crystal  space group  theory  result
Sr2CuHfS5  Cmc21  ML-DFT-r2SCAN  elastic modulus c11 116 GPa
AsGaO6Ti  P321  ML-r²SCAN+rVV10  electron DOS effective mass 1.6 m_e